crystal & symmetry & functional & predicted band gap [eV] \\
\hline
Ni6AsP & Amm2 & ML-r2SCAN & 0.0 \\
LaSnOW2 & P4/nmm & ML-r2SCAN+rVV10 & 0.0 \\
YTi2Ta9 & R-3m & ML-r2SCAN & 0.0 \\
La3Mg3Ir & Fd-3m & ML-r2SCAN & 0.0 \\
Ti2H12Cl4N4O2OsS2 & P-4 & ML-r2SCAN+rVV10 & 1.1 \\
CaPH & P21/m & ML-r2SCAN & 1.0 \\
ScMn2Pd5 & I4/mmm & ML-r2SCAN & 0.0 \\
Sc3O2PtGa3 & P-62m & ML-r2SCAN & 0.0 \\
RhCuGe & P4/nmm & ML-r2SCAN & 0.0 \\
ReZrCl8 & C2 & ML-r2SCAN & 1.7 \\
Au6W8Ag & R-3 & ML-r2SCAN & 0.0 \\
Mg2ZnCu4Pt6Au2 & P4/mbm & ML-r2SCAN & 0.0 \\